Estimated by a model fitted to DFT

Substitutional Ta on the Si sublattice diffusing with a Si vacancy with charge -2 in Si (diamond-cubic) was studied in surrogate r2SCAN, where its rate-limiting migration barrier equals 1.93 eV.